Estimates, from a fitted model

For each compound: ML-estimated cell parameter a [Å]; ML-estimated heat conductivity [W/(cm K)]; ML-estimated Debye temperature [K]; ML-estimated formation enthalpy [eV/atom]; ML-estimated average atomic volume [Å³ per atom]
EuAs2Ru2 [I4/mmm] | 4.07, 0.110, 244, -0.75, 18.80
CuFMnTe [P4/nmm, No. 129] | 4.05, 0.0198, 204, -1.20, 17.88
Cl₆HRe [R3, No. 146] | 8.7, 0.0151, 149, -0.70, 24.4
CoTi₈ [I4/mmm, No. 139] | 7.2, 0.095, 346, -0.08, 16.68
CsIn4 [I4/mmm] | 5.10, 0.219, 158, -0.21, 32.6
Ru₀.₁Au₀.₉ [Fm3̄m, No. 225] | 8.2, 0.352, 157, 0.11, 16.61
NNb₂Sb [P6₃/mmc, No. 194] | 3.29, 0.161, 314, -0.73, 15.32
Ba3Co0.75Cu0.25Nb2O9 [P-3m1] | 5.52, 0.0197, 419, -2.98, 13.67
CaNb₀.₃₅Ta₃.₆₅O₁₁ [P6₃22, No. 182] | 6.28, 0.0295, 377, -3.19, 12.84
AsKNa₂S₄ [I4̄2m, No. 121] | 7.2, 0.0131, 232, -0.97, 24.6
AlNi₅Sn₂ [I4/mcm, No. 140] | 7.0, 0.235, 336, -0.39, 13.59
LaSiTi [P4/nmm, No. 129] | 4.21, 0.0321, 306, -0.66, 22.8
Mg0.05Zn0.95CO3 [R-3c] | 4.72, 0.0310, 548, -1.74, 9.40
GdCoGe [P42/mmc] | 4.28, 0.0310, 304, -0.68, 18.35
Mn₀.₅₆Fe₀.₄₄NiSn [P6₃/mmc, No. 194] | 5.16, 0.151, 308, -0.22, 15.63
HoOs₄Si₁₂ [Im3̄, No. 204] | 7.7, 0.079, 481, -0.42, 14.63